Machine-learning estimates, not calculations

monoclinic HfO₂, Si diffusing interstitially, 2+ charge state by surrogate HSE06 => migration barrier 2.77 eV